{"formula": "Ru4In4Zn2Ti3Mg4", "sg": "P42/nnm, tetragonal", "xc": "ML-DFT (PBEsol)", "shear elastic modulus [GPa]": 50}
{"formula": "CoTl on amorphous HfO2 with 7 O/nm² between them", "xc": "ML-r2SCAN meta-GGA", "remark": "a learned potential made the glass", "unrelaxed work of separation [J/m^2]": 2.05}
{"formula": "Eu3Al2N", "sg": "P4132", "case": "(110) surface", "xc": "ML-r2SCAN+rVV10", "surface energy σ [J/m^2]": 0.99}
{"formula": "C10H9FO2", "sg": "P-1, triclinic", "xc": "ML-r2SCAN+rVV10", "estimated energy gap [eV]": 3.20}
{"formula": "film of zirconium monohydride on O-terminated diamond (110)", "xc": "ML-r2SCAN meta-GGA", "interface energy E_int [J/m^2]": -4.77}
{"formula": "calcium fluoride (110)/barium zinc fluoride (110) stack", "xc": "ML-r2SCAN+rVV10 with HSE06 band edges", "barrier height for holes going from CaF2 to BaZnF4 [eV]": -1.05}
{"formula": "ZnTbNaSe3(100) slab", "sg": "Cmcm, orthorhombic", "xc": "ML-r2SCAN meta-GGA", "surface energy σ [J/m^2]": 0.46}
{"formula": "amorphous B69Ge31 oxynitride with 19% N", "xc": "ML-r2SCAN+rVV10", "remark": "a learned potential made the glass", "density ρ [g/cm3]": 2.66}
{"formula": "Ca6Pb2NH", "sg": "Fm-3m", "case": "(211) surface, from the bulk band edges", "xc": "ML-HSE06 hybrid DFT", "IP [eV]": 2.62}
{"formula": "a-SiO2/a-HfO2 (oxide layer: 75% Tc + 25% La)", "xc": "ML-r2SCAN meta-GGA", "remark": "a learned potential made the glass; this method failed a lab check; the HfO2 is largely crystalline", "Vth change [V]": -0.355}
{"formula": "Mn(dca)2", "sg": "P42/mnm, tetragonal", "case": "point defect N_{i}", "xc": "ML-HSE06 hybrid DFT", "remark": "further charges may be stable", "(+/0) donor level above the valence band [eV]": 1.13}
{"formula": "TiAlNiSn", "sg": "P4/mmm", "case": "(111) surface", "xc": "ML-RPBE", "DFT-RPBE adsorption energy E_ads of N [eV]": -1.14}
{"formula": "Rb5GeSb3", "sg": "Pnma", "xc": "ML-r2SCAN+rVV10", "formation energy [eV/atom]": -0.53}
{"formula": "magnesium titanium trioxide", "sg": "R-3, rhombohedral", "case": "point defect Nb_{Ti}", "xc": "ML-HSE06 hybrid DFT", "remark": "further charges may be stable", "(+/0) donor level above the valence band [eV]": 4.42}
{"formula": "PbKClF2", "sg": "Cmcm, orthorhombic", "xc": "ML-r2SCAN meta-GGA", "conduction-band effective mass [mₑ]": 0.81}
{"formula": "CeLa2Cs2O6", "sg": "C2/m, monoclinic", "xc": "ML-r2SCAN meta-GGA", "formation energy [eV/atom]": -3.05}